Estimates, from a fitted model

# ML-estimated elastic constant c11 [gigapascals]
aluminum sulfide (AlS) = 125
Al0.8B3.792Co2.528W0.88 = 470
copper germanide (Cu2Ge) = 161
holmium palladium oxide (Ho2Pd2O7) = 342
Ce2C = 90
intermetallic Ce2Zr = 47.1
cadmium germanide (Cd2Ge) (space group Fm-3m) = 90
zinc bismuth oxide (ZnBiO2) = 165
Mg0.97Mn0.03O2H2 = 158
intermetallic Au0.98Fe0.02 = 186
strontium palladium fluoride (SrPdF6) = 56
Mo3Sb6.64Te0.36 = 182
YFe2B2C = 315
TmHO2 = 216
KCsCl2 = 37.9
aluminum scandium nitride (Al0.74Sc0.26N) = 314
KLiSeO4 = 50
intermetallic Cu0.97Au0.03 = 173
YH1.96C0.02 = 158
MgMo = 175
nickel rhodium phosphide (Ni1.81Rh0.19P) = 282
TbGe3Pt5 = 224
Ni2GePt = 264
intermetallic DyMn = 85
SiO = 130
intermetallic Dy2Cr9Ga6Ni3 = 191
MnNbV = 284
intermetallic Fe7Ir2 = 222
intermetallic Mg3W = 121
potassium cesium chromium oxide (K3CsCr2O8) = 49.6
intermetallic IrAu4 = 242
intermetallic Eu3ZnFe7 = 114